Estimated by a model fitted to DFT

P4/nmm ZrS(001) on Fm-3m Co2MnSn(100); ML-estimated r²SCAN+rVV10; work of separation: 2.4 J/m²
In(101)–Si-terminated W5Si3(110) (W5Si3 type) interface; ML-estimated r²SCAN+rVV10 (remark: this method has passed no lab check, and failed one on pairs that react); work of separation: 1.5 J/m²
cubic Ir(111) with a cubic LaMg(110) overlayer; ML-estimated r²SCAN+rVV10; work of separation: 4 J/m²
orthorhombic Zn2SnO4(010) [spinel (110)] with an orthorhombic Al4CO4(010) overlayer; ML-estimated r²SCAN+rVV10; work of separation: 2 J/m²